compound; space group; system; theory; remark; result
Co5H9C10NO6; P-1; neutral O vacancy, O-rich; ML-r2SCAN; -; formation energy 4.52 eV
monolayer PtSe2 in contact with Rh(100); -; -; ML-r2SCAN+rVV10 with HSE06 band edges; this method failed a lab check; electron barrier 1.12 eV
Ho2SiI2; R-3m; -; ML-r2SCAN; -; electron effective mass 0.35 m_e
CaZnFeV2O10; P-1; -; ML-r2SCAN+U; without LO-TO splitting; highest zone-center phonon 1021 cm-1
Ca2Ta2Al6C7; P-3m1; -; ML-r2SCAN; -; formation energy -0.33 eV/atom
sodium orthogermanate; P212121; -; ML-r2SCANh; -; formation energy -1.84 eV/atom
In0.3125Ga0.6875As0.25Sb0.75/Al0.75Ga0.25As0.5Sb0.5 on InP(001); -; -; ML-HSE06 + SOC; this method failed a lab check; hole barrier from the first layer into the second 0.73 eV
CsPOS2; Immm; N on O's site; an ML model of the study of a defect (r2SCAN, against HSE06's band edges); further charges may be stable; defect's formation energy in mid-gap, under the growth that favours it 1.58 eV
Sr2ZrTiO6; Fm-3m; O vacancy; ML-HSE06; further charges may be stable; transition level above valence band (+1/0) 3.93 eV
α-lithium orthoborate; -; Be dopant on a B site (Be_B), in the growth that favours it most; ML-r2SCAN with HSE06 band edges; further charges may be stable; formation energy with Fermi level in mid gap -0.21 eV
CeNa2F6; P321; -; ML-r2SCAN; without LO-TO splitting; highest zone-center phonon 477 cm-1
IrGaBaSe4; P4/nbm; -; ML-HSE06; -; electronic permittivity 6.86